ordered Sn0.5Ge0.5S in Pnma; ML-r2SCAN+rVV10; hole mass: 0.63 m_e
Zn7Mg24PbO32 in Pm-3m; ML-r2SCAN; hole mass: 0.97 m_e
ZnBeS2 in Pna21; ML-r2SCAN; hole mass: 0.98 m_e
SnP2S6 in R3; ML-HSE06 with spin-orbit coupling where it matters, averaged at 300 K, over all directions; mean hole mass in HSE06: 1.50 mₑ
Sr2PbO3 in Immm; ML-r2SCAN+rVV10; hole mass: 0.51 m_e
SrBi2O4 in Cmcm; ML-r2SCAN; hole mass: 1.07 m_e
In2AlLiTeS6 in P2_12_12_1; ML-r2SCAN, without spin-orbit coupling, averaged at 300 K, over all directions; mean hole mass: 2.72 mₑ
C12B11N3O4 in P2_1; ML-r2SCAN+rVV10; hole mass: 1.16 m_e
YLaBa3S6 in I2_13; ML-r2SCAN+rVV10; hole mass: 1.83 m_e
MnIn2I8 in C2/m; ML-r2SCAN+U+rVV10; hole mass: 2.50 m_e
TiC4O4I2 in C2/c; ML-r2SCAN+rVV10; hole mass: 2.45 m_e
MnAsO4 in Cmmm; ML-r2SCAN+U; hole mass: 2.26 m_e
Hf2MnO6 in C2/c; ML-r2SCAN+U; hole mass: 3.8 m_e
B2CO5 in Cmc21; ML-r2SCAN; hole mass: 2.51 m_e
K2WCoO4 in I-4; ML-r2SCAN+U; hole mass: 4.5 m_e
Pb2(Se2O5)(SeO3) in P-1; ML-r2SCAN; hole mass: 3.17 m_e